{"compound": "LiVCl₆ in bilayer form", "method": "ML-r2SCAN+rVV10", "remark": "this method failed a lab check", "separation energy per unit area [J/m^2]": 0.236}
{"compound": "NbPdTe₅ in bilayer form", "method": "ML-r2SCAN+rVV10", "remark": "this method failed a lab check", "separation energy per unit area [J/m^2]": 0.357}
{"compound": "ZnCu₃Cl₂(OH)₆ in bilayer form", "method": "ML-r2SCAN+rVV10", "remark": "this method failed a lab check", "separation energy per unit area [J/m^2]": 0.739}
{"compound": "Ta₂Pd in bilayer form", "method": "ML-r2SCAN+rVV10", "remark": "this method failed a lab check", "separation energy per unit area [J/m^2]": 0.427}
{"compound": "CrInSe₃ in bilayer form", "method": "ML-r2SCAN+rVV10", "remark": "this method failed a lab check", "separation energy per unit area [J/m^2]": 0.285}
{"compound": "bilayer MgNbSe4", "method": "ML-r2SCAN+rVV10", "remark": "this method failed a lab check", "separation energy per unit area [J/m^2]": 0.345}
{"compound": "Cr₃Se₄ in bilayer form", "method": "ML-r2SCAN+rVV10", "remark": "this method failed a lab check", "separation energy per unit area [J/m^2]": 0.368}
{"compound": "MoAg₂S₄ in bilayer form", "method": "ML-r2SCAN+rVV10", "remark": "this method failed a lab check", "separation energy per unit area [J/m^2]": 0.247}
{"compound": "bilayer HfTe2", "method": "ML-r2SCAN+rVV10", "remark": "this method failed a lab check", "separation energy per unit area [J/m^2]": 0.310}
{"compound": "bilayer ThS3", "method": "ML-r2SCAN+rVV10", "remark": "this method failed a lab check", "separation energy per unit area [J/m^2]": 0.279}
{"compound": "TiBr₂ in bilayer form", "method": "ML-r2SCAN+rVV10", "remark": "this method failed a lab check", "separation energy per unit area [J/m^2]": 0.201}
{"compound": "TaCoTe₂ in bilayer form", "method": "ML-r2SCAN+rVV10", "remark": "this method failed a lab check", "separation energy per unit area [J/m^2]": 0.372}